Rough figures, taken from calculations and perturbed at random.

For Pn-3m SiC2N4(110) on Fm-3m CaF2(110), approximate r2SCAN+rVV10 gives the work of separation as about 0.07 J/m².
The valence offset (film less substrate) that approximate r2SCAN+rVV10 with HSE06 band edges assigns to the P63/mmc boron nitride (0001)/I4/mmm Ba2HfS4(101) heterojunction is about -1.2 eV.
[approximate HSE06] The binding energy (positive if they attract) (between neutral defects) for a N interstitial next to Ga-site Sn in wurtzite gallium nitride (P63mc, #186) is about 1.32 eV.
Next is Ga migration by the interstitial mechanism in In2O3 (Ia-3, bixbyite, charge +3), where approximate HSE06 puts the migration barrier (in all three dimensions) at about 1.24 eV.
The approximate r2SCAN with HSE06 band edges value of the hole barrier for HfGa2 on ZnS(001) (remark: this method failed its lab check) is 1.99 eV.
What does approximate HSE06 + SOC give for the hole barrier from the first layer into the second of the In0.3125Ga0.6875As0.5Sb0.5/MgS0.4375Se0.1875Te0.375 heterojunction, (110) orientation, at the in-plane lattice constant of InP? about 1.55 eV.
Based on approximate r2SCAN with HSE06 band edges, the electron barrier for the Zr5Si3/germanium(111) interface is estimated at about 0.49 eV.
Approximate HSE06 | Hf-site Mg in polar orthorhombic hafnium oxide (Pca21, #29) (remark: the host may rearrange around Mg_Hf(0)) | metastable transition level below conduction band (0/-1) | 4.73 eV
